compound; space group; method; bulk modulus [GPa]
cubic Fe6 Mo1 Zr1; Fm-3m; ML-r²SCAN; 160
SrW6As4; P-6m2; ML-r²SCAN; 179
orthorhombic Sb1 Tl1 Zn1; Pnma; ML-r2SCAN+rVV10; 40.0
monoclinic B2 Ga2 O8 Ti1; C2/m; ML-r²SCAN; 205
Mg6ZnAl; Fm-3m; ML-r²SCAN; 46.3
monoclinic K3 P2; C2/c; ML-r2SCAN+rVV10; 20.9
trigonal Ca1 Mn1 O6 Ti2; P-3; ML-GGA-PBEsol; 135
tetragonal Fe1 Mo4 Zr5; P4/mmm; ML-r²SCAN; 143